Compound, Method, Remark, Result
tetragonal BaTiO3 (100) covered by PdCu3 (100), ML-r2SCAN+rVV10 with HSE06 band edges, this method failed a lab check, electron barrier 0.17 eV
TaRu/Ga2AsSb (001), ML-r2SCAN with HSE06 band edges, this method failed a lab check, electron barrier 0.13 eV
a-GeO2-Ta2O5 (molar ratio 96.4:3.6), ML-HSE06, a learned potential made the glass, estimated gap with tail states 4.89 eV
"(W,Lu)O_x-inserted amorphous SiO2/HfO2 (inserted cations: 75% W, 25% Lu)", ML-r2SCAN, a learned potential made the glass; this method failed a lab check; the HfO2 is largely crystalline, threshold shift -0.123 V